| compound | symmetry | case | theory | remark | result |
|---|---|---|---|---|---|
| PbO | Pbcm | Li on Pb's site | ML-HSE06 | further charges may be stable | acceptor ionization energy (1-/0) 0.34 eV |
| LaCuOTe | P4/nmm | - | ML-HSE06 | - | high-frequency dielectric constant 7.19 |
| nickel sulfide NiS | Fm-3m, no. 225 | at T = 300 K | ML-r2SCAN+U | - | lattice thermal conductivity without isotope scattering 21.1 W/(m·K) |
| barium hafnium oxide Ba2HfO4 | Pbam, no. 55 | migration of the oxygen vacancy, ion charge: -2, path: the easiest | ML-HSE06 on a learned potential's paths | - | migration barrier Em 0.39 eV |